Compound  Space group  Theory  Refractive index (RI)
ordered Y₂Mg₁.₅Zn₁.₅S₆  C2, monoclinic  ML-r²SCAN  2.3
lithium dysprosium double tungstate (LiDyW₂O₈)  P2/c, monoclinic  ML-HSE06  2.0
Sr₂TeH₂  I4/mmm, tetragonal  ML-HSE06  2.2
CdAu₂O₄  P-6, hexagonal  ML-HSE06  2.4
Y₂NiCoO₆  P2₁/c, monoclinic  ML-HSE06  2.6
ordered Dy₂Ta₂I₁.₅Cl₀.₅O₇  Ccc2, orthorhombic  ML-HSE06  2.1
TlAlTe₂  I4/mcm, tetragonal  ML-r2SCAN, of the electrons alone, at long wavelengths  3.1
Tl₂PbHfS₄  C2/c, monoclinic  ML-HSE06  2.9
Sr₆Ca₂Zr₃Zn₃Cu₄S₁₉  I-42d, tetragonal  ML-r2SCAN and PBEsol+U  2.6
RaGe(BO₃)₂  R-3, rhombohedral  ML-r2SCAN, of the electrons alone, at long wavelengths  1.8
Cs3GaO3  P21/c  ML-HSE06  1.8
Sc₂TeSe₂  C2/m, monoclinic  ML-HSE06  3.0